K6Pr3I10Cl5 (No. 146) was studied in ML-r2SCAN+U, where its electron effective mass along the c axis equals 4.0 m0. Sr2PtWO6 (C2/m) was studied in ML-DFT-r2SCAN, where its electron effective mass along the c axis equals 0.88 m0. Within ML-r2SCAN+rVV10, BaSiSe3 (Cmce) is found to have an electron effective mass along the c axis of 0.84 m0. CsNaCaI4 (Pnma) was studied in ML-DFT-r2SCAN, where its electron effective mass along the c axis equals 0.92 m0. MgSe4O10 (No. 30) was studied in ML-r2SCAN+U, where its electron effective mass along the c axis equals 2.25 m0. Within ML-DFT-r2SCAN, SrCa2S3 (No. 71) is found to have an electron effective mass along the c axis of 0.47 m0. ZnPTeO5F (P-1) was studied in ML-DFT-r2SCAN, where its electron effective mass along the c axis equals 1.76 m0. Ge2SeCl2 (No. 180) was studied in ML-DFT-r2SCAN, where its electron effective mass along the c axis equals 0.46 m0. Within ML-DFT-r2SCAN, BaGaIO6 (No. 163) is found to have an electron effective mass along the c axis of 0.77 m0. Within ML-DFT-r2SCAN, Zn2AsBr (No. 122) is found to have an electron effective mass along the c axis of 0.158 m0. Ca2CoAsO6 (No. 99) was studied in ML-r2SCAN+U, where its electron effective mass along the c axis equals 16.7 m0. Ac4CdMoH4O8 (No. 2) was studied in ML-r2SCAN+rVV10, where its electron effective mass along the c axis equals 5.9 m0. Within ML-DFT-r2SCAN, Rb5BePO3F6 (No. 11) is found to have an electron effective mass along the c axis of 0.54 m0. Within ML-r2SCAN+rVV10, K2TcBr2Cl4 (Pmmn) is found to have an electron effective mass along the c axis of 4.9 m0. Er(OH)Se (No. 186) was studied in ML-DFT-r2SCAN, where its electron effective mass along the c axis equals 1.09 m0. Within ML-DFT-r2SCAN, MgTi3O6 (No. 148) is found to have an electron effective mass along the c axis of 8.2 m0. Within ML-r2SCAN+rVV10, Cs3TlCl6 (No. 14) is found to have an electron effective mass along the c axis of 1.42 m0. SrNdGa3O7 (No. 35) was studied in ML-DFT-r2SCAN, where its electron effective mass along the c axis equals 0.40 m0. CdMgO2 (I-42d) was studied in ML-DFT-r2SCAN, where its electron effective mass along the c axis equals 0.257 m0. MnCrVO4 (No. 74) was studied in ML-r2SCAN+U, where its electron effective mass along the c axis equals 3.9 m0. AgPSe3 (No. 156) was studied in ML-DFT-r2SCAN, where its electron effective mass along the c axis equals 0.79 m0. Within ML-DFT-r2SCAN, K2AgNbS4 (No. 31) is found to have an electron effective mass along the c axis of 3.7 m0. Within ML-r2SCAN+rVV10, KBi4O6At (P6/mmm) is found to have an electron effective mass along the c axis of 0.74 m0. Within ML-DFT-r2SCAN, BaMnGe2S6 (No. 15) is found to have an electron effective mass along the c axis of 1.06 m0. Within ML-DFT-r2SCAN, Cs3K(O2)4 (I-42m) is found to have an electron effective mass along the c axis of 15.6 m0. NaHfO4 (I41/a) was studied in ML-DFT-r2SCAN, where its electron effective mass along the c axis equals 13.6 m0. Ag5BiSe4 (Cmm2) was studied in ML-DFT-r2SCAN, where its electron effective mass along the c axis equals 0.32 m0. KCaBe2(GaO3)2F (P-31c) was studied in ML-DFT-r2SCAN, where its electron effective mass along the c axis equals 0.57 m0. Within ML-r2SCAN+U, Li2Mg2MnAg12F22 (R-3) is found to have an electron effective mass along the c axis of 1.45 m0. Within ML-r2SCAN+rVV10, Rb2AsRhI2Cl8F2 (No. 14) is found to have an electron effective mass along the c axis of 1.88 m0. Within ML-r2SCAN+U, NaGeWO5 (No. 15) is found to have an electron effective mass along the c axis of 0.52 m0. Within ML-r2SCAN+U, Mg2VO2(LaO3) (No. 55) is found to have an electron effective mass along the c axis of 4.0 m0.